# Values estimated by a neural network for real and hypothetical materials (not simulated directly)

We ran ML-r2SCAN meta-GGA on trigonal GaSiSe(11-20) surface in P-3m1 and found that its surface energy is 1.00 J/m2.
We ran ML-r2SCAN meta-GGA on a neutral oxygen vacancy in cubic Y2C3O9 in I213 (under oxygen-rich conditions) and found that its formation energy is 4.44 eV.
We ran ML-r²SCAN+rVV10 on triclinic AlBi2Se2BrCl4 in P-1 and found that its hole mass is 1.10 m_e.
When TaCr2 deposited on Ge(111) is calculated with ML-r2SCAN meta-GGA, the interface energy is 0.95 J/m².
When tetragonal ZnCu2HgTe4 in P-4m2 is calculated with ML-r²SCAN+rVV10, the bulk modulus is 56 GPa.
We ran ML-HSE06+SOC on the interface of InxGa1−xAs (x = 0.4375) with AlAs0.4375P0.375Sb0.1875, pseudomorphic on GaAs(001) (remark: this method failed a lab check) and found that its hole barrier from the first layer into the second is 0.48 eV.
When Sr2Mg6In3 in R-3c is calculated with ML-r2SCAN meta-GGA, the plasma frequency is 3.01 eV.
When Ni3Sn on amorphous SiO2 is calculated with ML-r2SCAN meta-GGA (remark: a learned potential made the glass), the unrelaxed work of separation is 0.16 J/m².